Machine-learning estimates, not calculations

surrogate r2SCAN+rVV10 run on Pnma ZrGe(110) on Fm-3m Rh(111) finished: work of separation = 3.72 J/m²
surrogate r2SCAN+rVV10 run on Ni2Si(100) (Pnma)/Zn3Mo2O9(001) (P21/m) interface (remark: this method failed a lab check: work of separation) finished: work of separation = 1.54 J/m²
surrogate r2SCAN+rVV10 run on Fm-3m Pb(100) on Im-3m Cs(100) finished: work of separation = 0.53 J/m²
surrogate r2SCAN+rVV10 run on Fd-3m SrPd2(111) on Fm-3m DyH2(111) finished: work of separation = 1.54 J/m²